crystal & symmetry & theory & minimum unscreened plasma energy over polarizations [eV] \\
\hline
Ba2Ag3B4In & Pmma & ML-r2SCAN & 1.9 \\
TaCo6Be & Fm-3m & ML-r2SCAN & 3.6 \\
TiNiCoRh & Pmmm & ML-r2SCAN & 4.0 \\
Ba2Pt4Sr3Sb & P-4m2 & ML-r2SCAN & 1.3 \\
Ca2AgAu3Ge4 & Fddd & ML-r2SCAN & 4.1 \\
MoPt2Co & P4/mmm & ML-r2SCAN & 3.9 \\
BaMg2AgIr4RuW2 & Pmmm & ML-r2SCAN & 1.7 \\
Ni3VO3 & C2/m & ML-r2SCAN & 0.8 \\